Surrogate-model predictions

[ML-estimated HSE] 4H-silicon carbide, Cu–Cl defect pair (Cu(i)–Cl(C)) (remark: shallow levels aren't counted): E(−1/0) - E_VBM = 3.07 eV
[ML-HSE] bixbyite indium oxide in Ia-3, #206, Ti–N defect pair (TiIn–NO) (remark: shallow levels aren't counted): E(0/+2) - E_VBM = 1.52 eV
[surrogate HSE] α-gallium nitride, Mn–Cl defect pair (MnGa–ClN) (remark: shallow levels aren't counted): E(+1/+2) - E_VBM = 0.7 eV
[estimated HSE] rutile GeO2 in P42/mnm, Cd on Ge's site next to Sc on Ge's site (remark: shallow levels aren't counted): E(−3/−2) - E_VBM = 1.95 eV
[ML-estimated HSE] tungstenite (tungsten disulfide) in P6_3/mmc, #194, H–Mg defect pair (H(i)–Mg(W)) (remark: shallow levels aren't counted): E(−1/0) - E_VBM = 0.14 eV
[ML-estimated HSE] monoclinic zirconia, Cr–Cl defect pair (Cr(i)–Cl(i)) (remark: shallow levels aren't counted): E(+2/+3) - E_VBM = 2.08 eV
[ML-predicted HSE] rhombohedral lanthanum aluminate in R-3c, #167, pair made of the vanadium interstitial and a Hf atom occupying an Al lattice site (remark: shallow levels aren't counted): E(+4/+5) - E_VBM = 0.82 eV
[surrogate HSE] HfSiO4 in I41/amd, Al on Si's site next to Ga on Si's site (remark: shallow levels aren't counted): E(−1/0) - E_VBM = 0.93 eV
[surrogate HSE] diamond cubic silicon, Se–Cl defect pair (SeSi–ClSi) (remark: shallow levels aren't counted): E(+2/+3) - E_VBM = 0.25 eV
[surrogate HSE] tetragonal SrTiO3 in I4/mcm, Se on O's site next to Zn on Sr's site (remark: shallow levels aren't counted): E(0/+2) - E_VBM = 1.35 eV
[ML-estimated HSE] C-type scandium oxide, Cu–Cl defect pair (Cu(i)–Cl(i)) (remark: shallow levels aren't counted): E(0/+1) - E_VBM = 3.6 eV
[ML-estimated HSE] α-alumina, F–Al defect pair (F(i)–Al(i)) (remark: shallow levels aren't counted): E(0/+1) - E_VBM = 6.47 eV
[ML-estimated HSE] alpha-quartz silica, K–H defect pair (K(i)–H(i)) (remark: shallow levels aren't counted): E(0/+2) - E_VBM = 3.71 eV
[ML-HSE] monoclinic gallium oxide, vacancy–Ba defect pair (VO–BaGa) (remark: shallow levels aren't counted): E(−1/+1) - E_VBM = 3.51 eV
[surrogate HSE] w-aluminum nitride, Fe–As defect pair (FeAl–AsN) (remark: shallow levels aren't counted): E(−1/0) - E_VBM = 3.42 eV
[ML-predicted HSE] zinc-blende GaSb in F-43m, B on Ga's site next to Mn on Ga's site (remark: shallow levels aren't counted): E(−1/0) - E_VBM = 0.16 eV
[ML-HSE] cubic gallium arsenide, Lu–Cl defect pair (LuGa–ClAs) (remark: shallow levels aren't counted): E(+1/+2) - E_VBM = 0.92 eV
[estimated HSE] cubic boron arsenide in F-43m, #216, O–S defect pair (O(i)–S(As)) (remark: shallow levels aren't counted): E(−1/+1) - E_VBM = 1.62 eV
[ML-estimated HSE] wurtzite zinc oxide in P6_3mc, #186, As–Al defect pair (AsO–AlZn) (remark: shallow levels aren't counted): E(0/+1) - E_VBM = 0.9 eV
[estimated HSE] zinc-blende gallium phosphide in F-43m, #216, Ti–Nb defect pair (TiGa–NbGa) (remark: shallow levels aren't counted): E(−1/0) - E_VBM = 1.9 eV
[ML-HSE] cubic diamond (carbon), Zr–Be defect pair (ZrC–BeC) (remark: shallow levels aren't counted): E(+1/+2) - E_VBM = 0.07 eV
[ML-predicted HSE] ZrSiO4 (zirconium silicate) in I4_1/amd, #141, F–Be defect pair (F(i)–Be(Si)) (remark: shallow levels aren't counted): E(0/+1) - E_VBM = 0.76 eV
[ML-predicted HSE] zinc-blende boron nitride, P–O defect pair (PN–ON) (remark: shallow levels aren't counted): E(−1/+1) - E_VBM = 5.04 eV
[ML-estimated HSE] baddeleyite-type hafnium oxide, Ni–Cu defect pair (Ni(i)–Cu(i)) (remark: shallow levels aren't counted): E(−1/+1) - E_VBM = 4.72 eV
[ML-HSE] CuAu-I ordered InGaAs2 in P-4m2, #115, W–Ca defect pair (WIn–CaIn), modeled as an ordered alloy (remark: shallow levels aren't counted): E(+1/+2) - E_VBM = 0.29 eV
[estimated HSE] α-tin monoxide, Li–Be defect pair (Li(i)–Be(i)) (remark: shallow levels aren't counted): E(+1/+3) - E_VBM = 0.55 eV